Estimates, from a fitted model

# ML-estimated forbidden gap [electronvolts]; ML-estimated coefficient of linear thermal expansion [10⁻⁶/K]; ML-estimated Debye characteristic temperature [K]; ML-estimated melting point [K]; ML-estimated compression modulus [GPa]
GeIr$_{2}$Se$_{5}$ (P2$_{1}$/m) | 0.88 9.8 232 1422 78
CdTi$_{2}$(PO$_{5}$)$_{2}$ (P2$_{1}$/c) | 3.30 6.9 511 1387 98
Fe1.96Zn0.04S3 | 0.69 15.5 378 1208 71
Rh4Ga0.9Al0.1SbSe9 | 0.59 10.4 242 1263 84
Lu$_{0.17}$Yb$_{0.83}$VO$_{4}$ | 3.73 5.0 423 2070 144
Cs$_{2}$CdSbBr$_{7}$ | 2.69 29.5 133 800 16.4
CsMnP$_{0.25}$As$_{0.75}$ | 1.02 22.5 182 1175 23.0
CuMg(SeO$_{4}$)$_{2}$ | 3.12 11.5 389 1002 52